Estimates for ideal, clean interfaces

Within surrogate r²SCAN+rVV10, a L12 TmIn3(100)/tetragonal MoB(001) stack is found to have a work of separation of 2.89 J/m². Within surrogate r²SCAN+rVV10, a hexagonal Nb3Se4(10-10)/t-HfO2(100) stack (remark: this method failed a lab check: work of separation) is found to have a work of separation of 1.61 J/m². Within surrogate r²SCAN+rVV10, an antifluorite Rh2P(111)/trigonal CaMg2As2(0001) stack (remark: this method failed a lab check: work of separation) is found to have a work of separation of 1.4 J/m². Within surrogate r²SCAN+rVV10, Cr(110) on Ti-ended Ti2SC(0001) (211 MAX structure) (remark: this method has passed no lab check, and failed one on pairs that react) is found to have a work of separation of 4.15 J/m². a MgCu2-type ZrW2(110)/tetragonal MoO2(100) stack was studied in surrogate r²SCAN+rVV10, where its work of separation equals 3.51 J/m². Within surrogate r²SCAN+rVV10, a tetragonal Ta3B2(100)/orthorhombic YSi(111) stack is found to have a work of separation of 3.22 J/m². Cmc21 Si2N2O(100) on Pbcn BiVO4(010) was studied in surrogate r²SCAN+rVV10, where its work of separation equals 2.77 J/m². a hexagonal V2AlC(0001)/hexagonal Nb5N6(0001) stack was studied in surrogate r²SCAN+rVV10, where its work of separation equals 2.24 J/m². a cubic CeO2(110)/tetragonal BaMoO4(001) stack was studied in surrogate r²SCAN+rVV10, where its work of separation equals 0.76 J/m². Within surrogate r²SCAN+rVV10, a MgCu2-type YPt2(111)/face-centered cubic Au(111) stack is found to have a work of separation of 3.08 J/m². Within surrogate r²SCAN+rVV10, a TiSi2(111) (Fddd)/cubic ScPd3(100) stack is found to have a work of separation of 3.62 J/m². Within surrogate r²SCAN+rVV10, a cubic HfRu(110)/hexagonal MoP(0001) stack is found to have a work of separation of 4.86 J/m². a tetragonal MoB(001)/P-Ti3AlC(100) stack was studied in surrogate r²SCAN+rVV10, where its work of separation equals 4.21 J/m². I-42d CuBS2(101) on P42/nmc HfO2(001) was studied in surrogate r²SCAN+rVV10, where its work of separation equals 0.84 J/m². Within surrogate r²SCAN+rVV10, a monoclinic NbAs2(10-1)/hexagonal YCu5(0001) stack is found to have a work of separation of 2.48 J/m². Fm-3m NdSe(100) on I4/mmm PbF4(001) was studied in surrogate r²SCAN+rVV10 (remark: this method failed a lab check: work of separation), where its work of separation equals 5.17 J/m².